Surrogate-model predictions.

When V2CuSe4 [Pm] is calculated with ML-r2SCAN meta-GGA, the formation energy is -0.8 eV per atom. We ran ML-r2SCAN with HSE06's shift on amorphous Si59C22Ge12Sr7 oxide (remark: a learned potential made the glass; this method failed a lab check) and found that its estimated Tauc band gap is 6.2 eV. When the LaAlO3–KSbO3 heterointerface, coherently strained to (001)-oriented LaAlO3 is calculated with an ML model of a dielectric-dependent hybrid with spin–orbit coupling (remark: this method failed a lab check), the VBO (LaAlO3 relative to KSbO3) is 0.6 eV. When amorphous SiO2 with an AuSr overlayer is calculated with ML-r2SCAN meta-GGA (remark: a learned potential made the glass; this method failed a lab check), the WF_eff is 2.9 eV. We ran ML-r2SCAN+rVV10 with HSE06 band edges on Fe (110) on top of HfO2 (001) (tetragonal zirconia type) and found that its n-type Schottky barrier is 1.8 eV. When S vacancy in Mg4TeSe2S [Pmm2] (in the growth that favours it most) is calculated with ML-r2SCAN+rVV10 with HSE06 band edges (remark: further charges may be stable), the formation energy with the Fermi level at midgap is 1.4 eV. When the Be/diamond (100) contact is calculated with ML-r2SCAN meta-GGA, the γ_int is 3.6 J m-2. When WZn3Mn7O14 [P42/mnm] is calculated with ML-PBEsol+U, the electronic contribution to the dielectric constant is 5.3. When LaPd2Sn [P4/mbm] is calculated with ML-r2SCAN meta-GGA, the shear modulus G is 24 GPa. We ran ML-r2SCAN meta-GGA on Hf3Si2Co [Pmmm] and found that its estimated band gap is 0.0 eV. We ran ML-r2SCAN+rVV10 on monolayer WS2 on NbN(100) and found that its unrelaxed work of separation W_sep is 1.0 J m-2. When one tantalum and one magnesium atom with their lattice sites swapped in MgTa3Ti2 [P42/mnm] (charge: 0) is calculated with ML-r2SCAN meta-GGA, the energy cost of swapping two nearby atoms is 0.5 eV.